Estimated by a model fitted to DFT

h-BN, substitutional Nb on the B site and the Co interstitial on neighbouring sites by ML-HSE06 (remark: shallow levels aren't counted) → transition level above valence band (+1/0) 3.18 eV